Q: What does ML-r²SCAN give for a-Te$_{0.47}$Ni$_{0.38}$S$_{0.15}$ (remark: a learned potential made the glass)?
A: The dielectric constant κ (static) is 23.

Task: estimate the ML-r²SCAN result for the Sr impurity in Ti at T = 750 K.
Answer: free energy of grain boundary segregation -0.5 eV

Task: estimate the ML-r²SCAN+rVV10 result for rhombohedral EuSn$_{2}$I$_{6}$ (R-3m, No. 166).
Answer: E$_{form}$ -1.0 eV per atom

Q: What does ML-r²SCAN give for the O-terminated diamond(100)/Eu interface?
A: The interface energy per unit area is -5.3 J m-2.